# Learned estimates of DFT results for possibly hypothetical materials (not first-principles results)

According to ML-r²SCAN+rVV10, Cu4Sn3Sb [P4/mmm] has a modulus of rigidity of 28 GPa.
According to an ML model of a dielectric-dependent hybrid+SOC, the La0.5Y0.5Al0.25Sc0.75O3–KNb0.25Ta0.75O3 heterointerface grown on LaGaO3(001) (remark: this method failed a lab check) has a CBO (KTa0.75Nb0.25O3 − La0.5Y0.5Al0.25Sc0.75O3) of -3.1 eV.
According to ML-r²SCAN+rVV10, Y4SiPo2O15 [P3m1] has an estimated band gap of 1.1 eV.
At the ML-HSE06 hybrid DFT level, K2InF6 [P-3m1] shows an ε_inf of 2.2.